Within ML-r2SCAN+U+rVV10, the (001) surface of CuPt2O6 (P4mm) is found to have an E_vac − E_F of 6.86 eV.

the Re (0001)/Ta3N5 (110) interface was studied in ML-r2SCAN+rVV10 with HSE06 band edges, where its n-SBH equals 0.42 eV.

Within ML-r2SCAN+rVV10, orthorhombic Ag3Pu3RbCs2Se9 (Cmcm, no. 63) is found to have a modulus of rigidity of 17.9 GPa.

Within ML-r2SCAN+rVV10 with HSE06 band edges, the Bi2O2S (021)/GaP (111)B interface is found to have a valence band offset (film relative to the substrate) of -1.03 eV.

CsTlZnB2O5 (P-1) was studied in ML-r2SCAN, quasi-harmonic to first order, where its r2SCAN-calculated average linear thermal expansivity at T = 300 K equals 17.4 ×10⁻⁶ K⁻¹.

Within ML-r2SCAN+rVV10, the (11-2) face of monoclinic Ta15Sc2Hf (C2/m, no. 12) is found to have an E_vac − E_F of 4.59 eV.

O vacancy (Vac_O) diffusion in trigonal Y2O3 (P-3m1, no. 164) (ion charge: -2, path: the easiest) was studied in ML-r2SCAN on a learned potential's paths, where its diffusion barrier equals 0.54 eV.

Ca4Si3O9(OH)2 (Ama2) was studied in ML-r2SCAN, where its static k value equals 8.8.

amorphous Si24Te76 was studied in ML-r2SCAN+D3 (remark: a learned potential made the glass), where its formation energy equals 0.04 eV atom⁻¹.

Within ML-r2SCAN, hexagonal AlCoTa (P-62m, no. 189) is found to have an E_f of -0.35 eV atom⁻¹.

Within ML-r2SCAN, the (01-16) face of trigonal W18CS35 (P3m1, no. 156) is found to have an E_surf of 1.16 J m-2.

amorphous GaTeSe (atomic ratio Ga:Te:Se = 18:16:66) was studied in ML-r2SCAN with HSE06's shift (remark: a learned potential made the glass; this method failed a lab check), where its predicted optical band gap (Tauc) equals 1.01 eV.

Within ML-r2SCAN and HSE06, trigonal IrPtSrO6 (P-31c, no. 163) is found to have a static k value of 13.6.

Within ML-r2SCAN+rVV10, the (110) face of tetragonal MgCl2 (P4_2/mnm, no. 136) is found to have an ionization potential of 8.16 eV.

InGaAs2 (110) with a Hf5Si3 overlayer was studied in ML-r2SCAN, where its interface energy per unit area equals 0.47 J m-2.

the CdGeAs2 (100)/Nd2O2Te (103) interface was studied in ML-r2SCAN+rVV10 with HSE06 band edges (remark: 4f levels left out), where its valence band offset (film relative to the substrate) equals 0.64 eV.

Within ML-HSE06 with spin–orbit coupling, In0.625Ga0.375As0.9375Sb0.0625/InP on InP(110) (remark: this method failed a lab check) is found to have a conduction band offset (second layer relative to the first layer) of 0.34 eV.

rhombohedral Fe2MgPbO6 (R3, no. 146) was studied in ML-r2SCAN+U and HSE06, where its high-frequency dielectric constant equals 5.23.

Within ML-r2SCAN, orthorhombic Ga8Pt2Ir3 (Cmmm, no. 65) is found to have a Drude plasma energy ħΩ_p of 4.97 eV.

Within ML-r2SCAN, the (010) face of orthorhombic Ca3O2 (Cmcm, no. 63) is found to have an E_vac − E_F of 3.09 eV.

Within ML-r2SCAN, cubic VCo8S8 (Fm-3m, no. 225) (remark: without LO-TO splitting) is found to have a top zone-centre optical mode of 443 cm^-1.

triclinic WBaF8 (P-1, no. 2) was studied in ML-HSE06, where its predicted band gap E_g equals 5.47 eV.

SrCeAlGe12Pt5 (P-4m2) was studied in ML-r2SCAN, quasi-harmonic to first order, where its r2SCAN-calculated average linear thermal expansivity at T = 300 K equals 10.3 ×10⁻⁶ K⁻¹.

amorphous GeAsTe (atomic ratio Ge:As:Te = 38:18:44) was studied in ML-r2SCAN+rVV10 (remark: a learned potential made the glass), where its modulus of elasticity equals 27.7 GPa.

Within ML-r2SCAN+rVV10, triclinic RuAg2Cl6 (P-1, no. 2) is found to have a conduction-band effective mass of 6.2 m_0.

CuTl2As (Cmcm) was studied in ML-r2SCAN, where its predicted band gap E_g equals 0.00 eV.

tetragonal CaAgRb2F6 (P4/mmm, no. 123) was studied in ML-r2SCAN, where its B_0 equals 57 GPa.

Within ML-r2SCAN, the (11-2) surface of CaV2Cu2P2O14 (P-1) is found to have an E_surf of 0.53 J m-2.

Antisite Ca on the Sc sublattice in orthorhombic Sc2CaS4 (Cccm, no. 66) (at the allowed chemical potentials that minimize its formation energy) was studied in ML-r2SCAN with HSE06 band edges (remark: further charges may be stable), where its ΔH_f (E_F = E_VBM + E_g/2) equals 0.64 eV.

Within ML-HSE06+D3, FePuZrO5 (P21/c) is found to have a predicted band gap E_g of 2.01 eV.

the AlInAs2 (100) [zincblende (110)]/BaGeF6 (11-20) interface was studied in ML-r2SCAN+rVV10 with HSE06 band edges, where its valence band offset (film relative to the substrate) equals 6.12 eV.

Within ML-r2SCAN with HSE06 band edges, ScRe2 on InAs(001) (remark: this method failed a lab check) is found to have an n-SBH of -0.51 eV.